Task: estimate the ML-r²SCAN+rVV10 result for the (31-3) surface of La3GaP (C2/m).
Answer: γ_surf 0.94 J/m²

Task: estimate the ML-r²SCAN+rVV10 result for the (010) surface of BaB2O4 (Pbcn).
Answer: γ_surf 0.55 J/m²

Q: What does ML-r2SCAN meta-GGA give for the (0001) surface of Cu2AuIn4 (R-3m, no. 166)?
A: The γ_surf is 0.72 J/m².

Task: estimate the ML-r2SCAN meta-GGA result for the (0001) surface of Hf4V3Co (R-3m, no. 166).
Answer: γ_surf 2.07 J/m²

Q: What does ML-r²SCAN+rVV10 give for the (001) surface of Sr3B3N4SCl (Cmc21)?
A: The γ_surf is 0.50 J/m².

Task: estimate the ML-GGA-PBEsol result for the (110) surface of TiPd5Pt6 (Immm, no. 71).
Answer: γ_surf 1.99 J/m²

Q: What does ML-r²SCAN+rVV10 give for the (10-10) surface of Sr3AsP2 (P-62m, no. 189)?
A: The γ_surf is 1.01 J/m².

Task: estimate the ML-r²SCAN+rVV10 result for the (31-1) surface of Rb3Ce2USe6 (C2/m, no. 12).
Answer: γ_surf 0.45 J/m²

Task: estimate the ML-r²SCAN+rVV10 result for the (112) surface of Sr8Sb4H2S (I4/mmm).
Answer: γ_surf 0.73 J/m²

Q: What does ML-r2SCAN meta-GGA give for the (112) surface of La2PtBi4 (P-4m2, no. 115)?
A: The γ_surf is 0.67 J/m².

Task: estimate the ML-r2SCAN meta-GGA result for the (11-20) surface of NaBa3NbO6 (R-3c, no. 167).
Answer: γ_surf 0.77 J/m²

Q: What does ML-r2SCAN meta-GGA give for the (110) surface of Y3Fe2Al3O12 (Ia-3d, no. 230)?
A: The γ_surf is 1.97 J/m².